A fitted model's guesses for materials that may not exist

Calculations on the As4 Cu2 Hg1 Si1 (010) surface [Pmn2<sub>1</sub>] (from the bulk band edges) with ML-HSE yield a conduction band minimum below the vacuum level of 4.29 eV.